Surrogate-model predictions

beta-gallium(III) oxide, C–Na defect pair (CO–NaGa) / surrogate hybrid DFT (HSE06) / binding energy (positive if they attract) (between neutral defects) 4.16 eV
α-quartz silicon dioxide in P3221, Y–F defect pair (Y_{Si}–F_{i}) / ML-hybrid DFT (HSE06) (remark: shallow levels aren't counted) / transition level above valence band (+1/0) 0.98 eV
rutile germania in P42/mnm, Ag–As defect pair (AgGe–AsGe) / ML-hybrid DFT (HSE06) / binding energy (positive if they attract) (Ag_Ge(-3) + As_Ge(+1) → Ag_Ge–As_Ge(-2)) 1.38 eV
MgO (magnesia), B–Fe defect pair (BMg–FeMg) / ML-estimated hybrid DFT (HSE06) (remark: shallow levels aren't counted) / transition level below conduction band (+2/+1) 3.59 eV
bixbyite indium(III) oxide, Sn–Fe defect pair (Sn_{In}–Fe_{i}) / ML-predicted hybrid DFT (HSE06) / binding energy (positive if they attract) (between neutral defects) -0.02 eV
4H-silicon carbide, O–Re defect pair (OSi–ReSi) / ML-predicted hybrid DFT (HSE06) (remark: shallow levels aren't counted) / transition level above valence band (0/-1) 2.42 eV
rutile stannic oxide in P42/mnm, Si–Ta defect pair (SiSn–TaSn) / ML-hybrid DFT (HSE06) / binding energy (positive if they attract) (Si_Sn(0) + Ta_Sn(+1) → Si_Sn–Ta_Sn(+1)) 0.21 eV
AlAs (aluminum arsenide), Zn–Be defect pair (Zn_{Al}–Be_{i}) / ML-estimated hybrid DFT (HSE06) / binding energy (positive if they attract) (Zn_Al(-1) + Be_i(+2) → Zn_Al–Be_i(+1)) 1.13 eV
Si2N2O in Cmc21, C migration by the interstitial mechanism, orthorhombic, charge -2 / ML-predicted DFT (r2SCAN) / migration barrier 2.11 eV
Si (silicon), Be–P defect pair (BeSi–PSi) / estimated hybrid DFT (HSE06) / binding energy (positive if they attract) (Be_Si(-2) + P_Si(+1) → Be_Si–P_Si(-1)) 1.13 eV
ZnO (zinc(II) oxide), Al–Li defect pair (Al_{Zn}–Li_{i}) / ML-hybrid DFT (HSE06) / binding energy (positive if they attract) (between neutral defects) -0.59 eV
ZnS (zinc sulphide) in F-43m, vacancy-mediated Br diffusion on the S sublattice, zinc-blende, charge state +3 / estimated hybrid DFT (HSE06) / migration barrier 1.63 eV
WSe2 (tungsten diselenide) in P63/mmc, Pt diffusing interstitially, bulk 2H, charge state +2 / surrogate DFT (r2SCAN) / migration barrier 1.32 eV
wurtzite GaN in P63mc, Ba on Ga's site next to Hf on Ga's site / surrogate hybrid DFT (HSE06) / binding energy (positive if they attract) (Ba_Ga(0) + Hf_Ga(+1) → Ba_Ga–Hf_Ga(+1)) 0.28 eV
corundum (aluminum oxide), Zr–F defect pair (Zr_{Al}–F_{i}) / ML-estimated hybrid DFT (HSE06) (remark: shallow levels aren't counted) / transition level above valence band (-1/-2) 7.71 eV
HfZrO4 (HZO) in Pc, N–Fe defect pair (N_{O}–Fe_{i}), chemically ordered alloy / ML-predicted hybrid DFT (HSE06) (remark: shallow levels aren't counted) / transition level above valence band (0/-1) 3.91 eV